ML estimates for possibly hypothetical materials (not first-principles results):

ML-r²SCAN+rVV10 gives I-42d MgGeAs2(110) on R-3m PtTe(0001), fit 2 (remark: this method failed a lab check) a work of separation W_sep of 0.42 J m⁻². ML-r²SCAN+rVV10 gives amorphous Bi35Al25Zr22Ta18 oxide (remark: a learned potential made the glass) an E-modulus of 86 GPa. ML-r²SCAN+rVV10 gives MoS2(0001) (P6_3/mmc) with a RbErS2(0001) (R-3m) overlayer (remark: this method failed a lab check) a work of separation W_sep of 0.28 J m⁻². ML-r²SCAN+rVV10 predicts that BaLa2F8 (barium lanthanum fluoride) (#12) has a bulk modulus B of 82 GPa. ML-r²SCAN gives amorphous Sb78La22 oxide (remark: a learned potential made the glass) a formation energy per atom (ΔEf) of -2.13 eV/atom. ML-r²SCAN gives I solute in Al at 550 K a grain boundary segregation free energy of -1.79 eV. ML-r²SCAN predicts that amorphous SiO2/HfO2 with an oxide layer of 50% Li and 50% Sr (remark: a learned potential made the glass; this method failed a lab check; the HfO2 is largely crystalline) has a threshold voltage shift of -1.048 V. ML-r²SCAN+rVV10 gives Sc6Sn2Bi2Sb (P6222) an enthalpy of formation of -0.83 eV/atom. ML-r²SCAN+rVV10 gives non-crystalline K–La–Sr–O (28 at.% K, 20.7 at.% La, 3.1 at.% Sr and 48.2 at.% O) (remark: a learned potential made the glass) a formation energy per atom (E_form) of -2.69 eV/atom. ML-HSE gives a neutral vacancy on the O sublattice in SrNb2O6 (strontium niobium oxide) (#20) (O-rich) a defect formation energy of 5.61 eV. ML-r²SCAN gives non-crystalline GeSbTeS (atomic ratio Ge:Sb:Te:S = 30:11:31:28) (remark: a learned potential made the glass) a static dielectric constant of 21.6. ML-r²SCAN gives Li2MoO4 (C2/c) (at 300 K) an isotopically pure κph of 3.3 W m⁻¹ K⁻¹. ML-r²SCAN gives the Ba-In-Sn-Rh compound Ba4In9Sn3Rh8 (#147) an enthalpy of formation of -0.55 eV/atom. an ML model of a learned potential gives amorphous As62Al23Ti15 oxide a mass density ρm of 3.40 g cm⁻³. ML-r²SCAN predicts that NiHf3S6 (nickel hafnium sulfide) (#146) (at 300 kelvin) has an isotopically pure κph of 4.2 W m⁻¹ K⁻¹. ML-r²SCAN with HSE06 band edges gives a Fe2B contact to 4H-SiC(000-1) (remark: this method failed a lab check) a Schottky barrier Φn of 1.23 eV.